Within ML-r²SCAN, ErSc3Co2Si4 (C2) (remark: 4f moments left out) is found to have a largest atomic magnetic moment of 0.81 Bohr magnetons. Within ML-r²SCAN, MnFeIn₄N₆ (R3m) is found to have a largest atomic magnetic moment of 3.48 Bohr magnetons.